crystal; symmetry; case; theory; remark; result
Al4Sb3As; P-43m; Ga on Al's site; ML-HSE06; further charges may be stable; transition level below conduction band (0/-1) 0.0 eV
Sr3Al4Sn2; P-62m; -; ML-r2SCAN; -; permittivity at 633 nm (ε2) 27
orthorhombic Sr(SCN)Br; Pnma, no. 62; -; ML-r2SCAN; -; bulk over shear modulus 2.1
P63mc AlN(11-20) on P-3m1 Hf2N2S(0001); -; -; ML-r²SCAN+rVV10 with HSE06 band edges; -; conduction offset (film less substrate) 2.4 eV
hexagonal NdCrSb; P6₃mc, no. 186; -; ML-r2SCAN; -; Poisson ratio 0.25
tetragonal KTlCl₄; I4₁/a, no. 88; -; ML-r²SCAN with spin–orbit coupling; -; conduction spin splitting 0 meV
monoclinic HNbTeO₅; P2₁/c, no. 14; -; ML-r²SCAN+rVV10; -; minimum lattice thermal conductivity 0.9 W/(m K)
cubic Cs₂KLuCl₆; Fm-3m, no. 225; -; ML-r²SCAN+rVV10; -; distance to the next valence band 0.00 eV